Throughout this document, values are a machine-learned model's estimates of what the named functional would produce, not calculations or measurements. Some random noise has been added.

If ML-estimated r²SCAN is used for the RuAl (110)/TiC (001) interface after the addition of chlorine at a dose of 1.3e15 cm^-2 (remark: not checked against measurements), the resulting impurity-modified work of separation is about 0.8 J m⁻².
The ML-estimated r²SCAN functional places the work of adhesion (energy per area to part the interface into relaxed surfaces, leaving the impurity where the energy is lower) for TiN (001) covered first with 5.1e14 atoms/cm² of sulfur and then with Ag (111) (remark: not checked against measurements) at 0.95 J m⁻².
In the case of the Mo_i defect at the boundary between SiGe (110) and a film of YSi (remark: an idealized interface), the interfacial dopant segregation energy from ML-estimated r²SCAN is -1.81 eV.
Our ML-estimated r²SCAN estimate of the interfacial segregation energy for copper at an interstitial site in the interfacial region of VIr3/Ge (100) (remark: an idealized interface) is about -1.7 eV.
If ML-estimated r²SCAN is used for Nb2C (01-11) coated with Ir (001), with oxygen at 1/2 monolayer coverage at the boundary (remark: not checked against measurements), the resulting work of adhesion (energy per area to part the interface into relaxed surfaces, leaving the impurity where the energy is lower) is 0.8 J m⁻².
For a Te-site vacancy next to Re substituting for Cd in cadmium(II) telluride (CdTe), the binding energy (positive if they attract) (between neutral defects) at the ML-estimated HSE level of theory is 0.1 eV.
As for the Ruᵢ-Al_Ge associate in zinc-blende Si₀.₅Ge₀.₅ (an ordered alloy), the binding energy Eb (neutral pair from neutral constituents, energy cost of separating the pair) with ML-estimated HSE comes out at 1.25 eV.
Within the ML-estimated HSE approximation, the complex binding energy (neutral pair from neutral constituents, positive = bound) for a pair made of interstitial chlorine and interstitial vanadium in cadmium telluride (CdTe) takes the value about 2.7 eV.
ML-estimated HSE puts the binding energy (positive if they attract) (between neutral defects) for the Ru-Te pair (Ru(In)–Te(As)) in CuAu-type InGaAs2 (alloy with ordered site occupancy) at 0.39 eV.
For the E_b for neutral defects (isolated defects minus complex) of interstitial B next to interstitial Ti in α-Al2O3 (R-3c), ML-estimated HSE yields about 2.1 eV.
This section concerns Bi on the Sc site paired with Si on the Sc site in cubic Sc2O3, whose E_b for neutral defects (positive = bound) in ML-estimated HSE is 1.28 eV.
ML-estimated r²SCAN predicts the interface segregation energy (lowest-energy interface site minus semiconductor bulk site) for the Sn/SiGe (110) heterointerface hosting an extra sodium atom between lattice sites (remark: an idealized interface) to be about -0.8 eV.
Turning to the B_Ge-B_Ge associate in diamond-cubic Ge, the ML-estimated HSE binding energy (positive if they attract) (between neutral defects) amounts to about 0.0 eV.
In the case of beryllium on the Si sublattice at the plane of contact between In0.9P0.1O1.6 and Si (100) (remark: an idealized interface; a learned potential made the glass), the segregation energy (final minus initial energy as the dopant leaves the semiconductor interior for the best interface site) from ML-estimated r²SCAN is -2.2 eV.
The ML-estimated r²SCAN functional places the work of separation for Al3Sc (111) deposited over 5.9 carbon atoms per square nanometre on MgF2 (110) (remark: not checked against measurements) at 0.78 J m⁻².
Applied to the CuPd (110)/Hf-terminated SrHfO3 (101) stack with 7.5 atoms/nm² of phosphorus between the layers (remark: not checked against measurements), ML-estimated r²SCAN gives the relaxed separation energy per unit area as about 0.4 J m⁻².
We consider the B_Si substitutional defect at the boundary between Si (100) and a film of Pt (remark: an idealized interface), for which the ML-estimated r²SCAN bulk-to-interface segregation energy is about -0.2 eV.
